Surrogate-model predictions (not calculations):

crystal, symmetry, system, method, remark, result
"interface of CdSSe (62.5% Se) with AlPSb (68.75% Sb), (001) orientation, at the in-plane lattice constant of InP", -, -, ML-HSE06 with spin–orbit coupling, this method failed a lab check, hole barrier from the first layer into the second -1.2 eV
P63mc CdBr2(0001) [4H polytype] on Pnma Sr2Si(100), -, -, ML-r²SCAN+rVV10, this method failed a lab check, work of separation 0.5 J/m²
O₄SiSn, "I4₁/amd, tetragonal", "Cl_O defect, at the allowed chemical potentials that minimize its formation energy", ML-r²SCAN with HSE06 band edges, further charges may be stable, formation energy with Fermi level in mid gap 2.3 eV
Cl in Al at 800 K, -, -, ML-r²SCAN, -, free energy of segregation to grain boundaries -1.4 eV
Ba₂O₇Pa₄, "P4̄m2, tetragonal", -, ML-r²SCAN, -, bulk modulus 122 GPa
O₇Ti₅, "P1, triclinic", -, "ML-r²SCAN, quasi-harmonic to first order", -, mean linear thermal expansion at 300 K by r2SCAN 7 10⁻⁶/K
CdZn2S3, Cc, "Al on Zn's site, in the growth that favours it most", ML-r²SCAN with HSE06 band edges, further charges may be stable, formation energy with Fermi level in mid gap -0.5 eV
MnO₄Pt, "I4₁md, tetragonal", -, ML-r²SCAN, -, mean linear thermal expansion at 300 K 4 ppm/K
As₆Ca₄Mg₂Zn₃, "P4₂/mcm, tetragonal", (110)-oriented surface, ML-r²SCAN, -, surface energy 0.7 J/m²
CoLa₅Ni₅SnV, "P4mm, tetragonal", -, ML-r²SCAN, -, plasma frequency 2.4 eV
GeAsSe, Pnna, carriers: electrons, "ML-HSE06 with spin-orbit coupling where it matters, over all directions", -, mean electron mass 0.5 electron masses
BaMg2Si2, P21/m, -, ML-r²SCAN, -, bulk modulus 50 GPa
Ni₆Pd₁₅Pt₁₁Zn₂, "Ima2, orthorhombic", (010)-oriented surface, ML-r²SCAN, -, adsorption energy of O by r2SCAN 1.2 eV
As₃K₃O₁₁Pb, "P1̄, triclinic", -, ML-r²SCAN, -, predicted band gap 2.6 eV
crystalline BiN on amorphous Al2O3 with 2 O/nm² between them, -, -, ML-r²SCAN, a learned potential made the glass; this method failed a lab check, effective work function 4.5 eV
"trigonal CaIr₂P₂(101̄0)/cubic Mg₂Ge(110) heterojunction, fit 2", -, -, ML-r²SCAN+rVV10 with HSE06 band edges, -, valence offset (film less substrate) 0.2 eV
CsLiO₄Se, "I4̄, tetragonal", (130)-oriented surface, ML-r²SCAN, -, ionization potential 6.6 eV
Al₂CaO₄, "Imma, orthorhombic", Ag_O defect, ML-r²SCAN with HSE06 band edges, further charges may be stable, transition level above valence band (+1/0) 3.8 eV
HfCr2MoF13, Cc, -, ML-HSE, -, electronic permittivity 2.4
"rhombohedral Bi₂Te₃(0001)/orthorhombic Te₂SO₇(110) heterojunction, fit 2", -, -, ML-r²SCAN+rVV10 with HSE06 band edges, -, valence offset (film less substrate) 2.5 eV
AlGe₂SrZn, "I4̄m2, tetragonal", -, ML-r²SCAN, -, plasma frequency 4.8 eV
Co₁₉Ta₂V₆Zr, "P4mm, tetragonal", -, ML-r²SCAN, -, plasma frequency 2.4 eV
Fd-3m ZnAl2O4(111) on Fd-3m ZnAl2O4(100), -, -, ML-r²SCAN+rVV10 with HSE06 band edges, -, valence offset (film less substrate) 0.2 eV
CsBeBr3, R3m, (22-43) surface, ML-r²SCAN+rVV10, -, surface energy 0.2 J/m²